Machine-learning estimates, not calculations

Compound & Theory & Remark & Work of separation [J m-2] \\
\hline
CuS(0001)/NbSi2(0001) interface & ML-r²SCAN+rVV10 & - & 2.13 \\
FeRh(110)/PtSi(101) interface & ML-r²SCAN+rVV10 & - & 3.27 \\
In(110)/LiO(10-12) interface & ML-r²SCAN+rVV10 & this method failed a lab check: work of separation & 1.03 \\
ScPt(110)/MgGeAs2(110) interface & ML-r²SCAN+rVV10 & this method failed a lab check: work of separation & 1.85 \\
Ra(110)/TiRu(111) interface & ML-r²SCAN+rVV10 & - & 2.06 \\
SrMoO4(101)/SrWO4(112) interface & ML-r²SCAN+rVV10 & - & 0.67 \\
Tl(0001)/Ti5Si3(10-11) interface & ML-r²SCAN+rVV10 & - & 1.81 \\
LaBi(100)/SrSi6N8(110) interface & ML-r²SCAN+rVV10 & this method failed a lab check: work of separation & 1.86 \\
I-42d CdSnP2(110) on C2/m SrBi2O4(100) & ML-r²SCAN+rVV10 & - & 0.54 \\
PrHg(111)/NbSi2(0001) interface & ML-r²SCAN+rVV10 & - & 2.33 \\
Ni3Si(110)/CsAu(110) interface & ML-r²SCAN+rVV10 & this method failed a lab check: work of separation & 1.68 \\
TiAl3(001)/InGaSb2(100) [zincblende (110)] interface & ML-r²SCAN+rVV10 & this method failed a lab check: work of separation & 1.85 \\
Ti2AlN(0001)/cubic ZnS(100) interface & ML-r²SCAN+rVV10 & this method failed a lab check: work of separation & 2.95 \\
Im-3m Na(111) on I4/mmm In(101) & ML-r²SCAN+rVV10 & - & 0.88 \\
TiAl(101)/ZrSi(111) interface & ML-r²SCAN+rVV10 & this method has passed no lab check, and failed one on pairs that react & 2.78 \\
SrMg(110)/LaScO3(001) interface & ML-r²SCAN+rVV10 & this method failed a lab check: work of separation & 1.48 \\
Pm-3m VTc(111) on Cmcm CrB(010) & ML-r²SCAN+rVV10 & - & 4.99 \\
YB2(10-10)/RbTmS2(0001) interface & ML-r²SCAN+rVV10 & this method failed a lab check: work of separation & 0.65 \\
Re(0001)/Ag2O(110) interface & ML-r²SCAN+rVV10 & this method failed a lab check: work of separation & 3.38 \\
ScRh3(100)/KCuO2(010) interface & ML-r²SCAN+rVV10 & this method failed a lab check: work of separation & 0.42 \\
Au(100)/CuSe2(101) interface & ML-r²SCAN+rVV10 & - & 1.27 \\
YbIn(111)/Si(100) interface & ML-r²SCAN+rVV10 & this method failed a lab check: work of separation & 2.2 \\
Mo2B(001)/Hf(0001) interface & ML-r²SCAN+rVV10 & - & 4.97 \\
P42/nmc Nb4O5(100) on Pm-3m VIr3(110) & ML-r²SCAN+rVV10 & - & 4.47 \\